compound & space group & functional & result \\
\hline
Fm-3m PbTe(110) on P21/c La2Si2O7(011), fit 2 & - & ML-r²SCAN+rVV10 with HSE06 band edges & conduction band lineup (PbTe measured from La$_{2}$Si$_{2}$O$_{7}$) -4.1 eV \\
BaY2MgPd4 & P4/mmm & ML-r²SCAN & unscreened free-carrier plasma energy ħω_p 4.2 eV \\
Mg$_{2}$Fe$_{5}$BeC$_{2}$ & P4/mbm & ML-r²SCAN & localized surface plasmon resonance quality factor −ε$_{1}$/ε$_{2}$ at 633 nm 0.1 \\
C$_{13}$H$_{8}$Rb$_{2}$O & C2/c & ML-r²SCAN+rVV10 shifted to the HSE06 gap & predicted onset energy in excess of the band gap E$_{g}$ 0.06 eV \\